Machine-learning estimates, not calculations

With surrogate HSE06, we obtain for the 1NN complex of a single O interstitial with a single Ta atom replacing Ga in zinc-blende GaP (F-43m) a stabilization energy of the pair in Ta_Ga(+2) + O_i(0) → Ta_Ga–O_i(+2) of 0.35 eV.

Calculations on the Fe_Hf substitutional defect paired with substitutional La on the Hf site at nearest-neighbour distance in monoclinic HfO2 with ML-estimated HSE06 (remark: shallow levels aren't counted) yield a 0/-1 ionization level above the VBM of 0.95 eV.

Calculations on the In_Zr-Zn_Si pair in ZrSiO4 (I41/amd) with ML-predicted HSE06 yield a binding energy at E_F = mid-gap of -0.65 eV.

With ML-predicted HSE06, we obtain for a nearest-neighbor pair of a Cr_i interstitial and Zr replacing a Si atom in β-Si3N4 (P63/m) a fixed-charge binding energy (q = +1) of 0.57 eV.